Rough figures, taken from calculations and perturbed at random.

For Si on La's site next to Zr on La's site in hexagonal La2O3 (P-3m1) (remark: the host may rearrange around Si_La–Zr_La(0)), the approximate HSE metastable (+1/0) charge transition level above the VBM is 4.3 eV.
Approximate r²SCAN puts the metastable (0/−1) charge transition level above the VBM for a complex of Ga-site Ca and an O vacancy in β-gallium(III) oxide at about 1.66 eV.
Approximate r²SCAN metastable (+2/+1) charge transition level above the VBM for a complex of Si-site Al and N-site C in sinoite (disilicon dinitride oxide) (remark: the host may rearrange around Al_Si–C_N(+2)): 0.00 eV.
Checked the approximate r²SCAN metastable (+3/+2) charge transition level above the VBM for N-site C in wurtzite aluminum nitride (P63mc) and got -0.53 eV.
Approximate HSE puts the metastable (+1/0) charge transition level above the VBM for a complex of Si-site Hf and a Cu interstitial in quartz (silicon dioxide) (P3221) at about 5.82 eV.
Property: metastable (+1/0) charge transition level above the VBM; system: a complex of C-site P and a N interstitial in 4H-silicon carbide (P63mc); approximate HSE value: about 0.57 eV.
The approximate r²SCAN result for the metastable (+3/+2) charge transition level above the VBM of a complex of Ga-site Si and an O vacancy in beta-gallium(III) oxide (C2/m) (remark: Si_Ga–v_O(+3) has rearranged away from the named sites) is 3.07 eV.
For Si on Hf's site next to interstitial O in monoclinic HfO2 (P21/c), the metastable (0/−1) charge transition level above the VBM expected from approximate HSE is about 2.64 eV.
The predicted metastable (+1/0) charge transition level above the VBM for a complex of Y-site Ge and Y-site Ge in cubic yttria (Ia-3), using approximate HSE, is about 2.3 eV.
With the approximate HSE functional, the metastable (−2/−3) charge transition level above the VBM for Al on Ti's site next to a vacancy of Sr in tetragonal SrTiO3 (I4/mcm) (remark: sensitive to the host's soft mode; the perfect host can distort, which the reference lacks) works out to about 0.22 eV.
With exchange and correlation described by approximate r²SCAN, the metastable (−1/−2) charge transition level above the VBM for a complex of Ti-site Nb and a Ti vacancy in anatase titania (I41/amd) is about 1.37 eV.
For a complex of Ga-site C and N-site F in hexagonal gallium(III) nitride, we find the approximate HSE metastable (+1/0) charge transition level above the VBM to be about 2.77 eV.
The approximate r²SCAN result for the metastable (−5/−6) charge transition level above the VBM of a complex of a Hf vacancy and an O vacancy in ordered Hf0.5Zr0.5O2 (Pc, ordered alloy structure) (remark: v_Hf–v_O(-6) may not be converged) is 4.5 eV.
Result for a H interstitial in cubic scandia (Ia-3), approximate HSE level, metastable (0/−1) charge transition level above the VBM: 2.06 eV.
Question: For a complex of Si-site As and Si-site B in α-quartz silicon dioxide (remark: the host may rearrange around As_Si–B_Si(-2)), what is the metastable (−1/−2) charge transition level above the VBM in approximate r²SCAN? Answer: 4.3 eV.
